# Values estimated by a neural network for materials that may not exist (not calculations)

| Crystal | Space group | Case | Functional | Remark | Result |
|---|---|---|---|---|---|
| Li₅TaO₅ | C2/m | substitutional cobalt on the oxygen site, in the growth that favours it most | ML-r2SCAN with HSE06 band edges | further charges may be stable | ΔH_f (E_F = E_VBM + E_g/2) 2.22 eV |
| amorphous SiO₂/HfO₂ with a mixed-oxide dipole layer (50% Mg, 50% Y) | - | - | ML-r²SCAN | a learned potential made the glass; this method failed a lab check; the HfO2 is largely crystalline | threshold voltage shift ΔV_th -0.371 V |
| C20H20MnN6O10 | P-1 | - | ML-r2SCAN+rVV10 | - | m_e* 5.7 mₑ |
| amorphous As31Bi21Se22Te26 | - | - | ML-r2SCAN+rVV10 | a learned potential made the glass | E_form -0.05 eV/atom |
| Li2BeGeS4 | I-42m | - | ML-r2SCAN+rVV10 | - | hole mass 0.96 mₑ |
| Ho₅Sc₂₄(110) surface | I-43m | - | ML-r²SCAN | - | WF 3.32 eV |
| CsAsBr₄ | P-1 | - | ML-PBEsol+U | - | static k value 7.7 |
| amorphous cobalt-tantalum-silicon-boron (39 at.% Co, 6 at.% Ta, 40 at.% Si and 15 at.% B) | - | - | ML-r²SCAN | a learned potential made the glass | E_form -0.17 eV/atom |
| BaLi2GeS4 | I222 | Ba vacancy, in the growth that favours it most | ML-r2SCAN with HSE06 band edges | further charges may be stable | ΔH_f (E_F = E_VBM + E_g/2) 0.96 eV |
| PtSi(101) (Pnma) on a SrCaSn(001) (Pnma) substrate | - | - | ML-r2SCAN+rVV10 | this method failed a lab check | work of interfacial separation 1.90 J/m^2 |
| Tl₂Se | Fm-3m | - | ML-r2SCAN+rVV10 | - | hole mass 0.304 mₑ |
| K4Y3Mo2RhO14 | P-3m1 | - | ML-r²SCAN | - | m_e* 2.48 mₑ |